Estimates, from a fitted model

Columns: ML-estimated high-frequency dielectric constant; ML-estimated thermal conductivity λ [W/(m K)]
Ca2Mg2Fe12O22 5.3, 5.4
MgSr3Ti4O12 5.1, 4.28
IF3 2.9, 1.14
MnCoBi2O6 6.8, 1.89
Tl2HgBi2Te3Se4 16, 0.369
TeO7Pb3 5.6, 1.56
Eu2NiO4 5.3, 4.24
monoclinic SnAsTe3 [P2_1/c] 25, 0.61
Cs2MoO0.85Br5.15 3.6, 0.448
Sr2ScBiO5 4.4, 1.66
PrY7O12 [C2/c] 3.6, 5.4
GaBr2 3.7, 2.10
InP0.57Sb0.43 12, 6.6
Ca4P6N12O 3.9, 7.1
SbFe4P12 19, 10.3
Al0.64In0.13Ga0.023B0.207N 4.4, 7.3
Ga0.86In0.14N 5.2, 27.8
CoH8Br6N2 3.3, 1.33
YC6N5F6 2.1, 2.82
AuHgI2Br3 5.9, 0.395
CsLuO2 3.7, 2.19
Yb4HgS6O 6.5, 1.46
RuN0.1176O1.8424 12, 6.8
Sc2Se3 8, 2.88
Cd0.9Zn0.1As2 11, 1.72
Tb3Nb6GaGe3O24 4.7, 2.16
SnAs2S6 [R3] 7.2, 2.03
Mg0.8Fe0.2Se 5.6, 2.24
cubic Zn2Ge [Fm-3m] 17, 25.8
DyOF [P63/mmc] 3.3, 4.90
La2ZnO4 4.3, 2.71
Fe0.4Cu0.6Cr2S4 11, 2.78